Q: What does ML-r2SCAN+rVV10 give for W(110) on C-ended MoC(0001) (tungsten carbide structure) (remark: this method failed a lab check)?
A: The wetting angle is 10 °.

Q: What does ML-r2SCAN+rVV10 give for Os(0001) on LiGaO2(100) (β-NaFeO2 structure) (remark: this method failed a lab check)?
A: The wetting angle is 112 °.

Q: What does ML-r2SCAN+rVV10 give for a Rh(111) coating on Pd2Si(0001) (remark: this method failed a lab check)?
A: The wetting angle is 67 °.

Q: What does ML-r2SCAN+rVV10 give for Ru(0001) on Ti-ended Ti3SiC2(0001) (312 MAX structure) (remark: this method failed a lab check)?
A: The wetting angle is 44 °.

Task: estimate the ML-r2SCAN+rVV10 result for Pb(111) on La2SiO5(−101) (X1 oxyorthosilicate structure) (remark: this method failed a lab check).
Answer: wetting angle 88 °

Task: estimate the ML-r2SCAN+rVV10 result for a TiN(001) coating on B-ended ReB2(0001) (remark: this method failed a lab check).
Answer: wetting angle 91 °

Q: What does ML-r2SCAN+rVV10 give for a La(111) coating on CaF2(111) (remark: this method failed a lab check)?
A: The wetting angle is 107 °.

Q: What does ML-r2SCAN+rVV10 give for a TiN(001) coating on B-ended TaB2(0001) (remark: this method failed a lab check)?
A: The wetting angle is 82 °.

Task: estimate the ML-r2SCAN+rVV10 result for a CuPd(110) coating on YF3(001) (remark: this method failed a lab check).
Answer: wetting angle 129 °

Q: What does ML-r2SCAN+rVV10 give for a CuAu(101) coating on VN(001) (remark: this method failed a lab check)?
A: The wetting angle is 82 °.

Task: estimate the ML-r2SCAN+rVV10 result for a Mg(0001) coating on ZrSiO4(101) (remark: this method failed a lab check).
Answer: wetting angle 53 °

Task: estimate the ML-r2SCAN+rVV10 result for a TiN(001) coating on Al-ended Ti2AlC(0001) (remark: this method failed a lab check).
Answer: wetting angle 100 °